ML estimates for materials that may not exist (not simulated directly).

ML-r2SCAN+rVV10 run on amorphous Y86B9Al5 oxynitride with 67% N (remark: a learned potential made the glass) finished: E_form = -2.27 eV per atom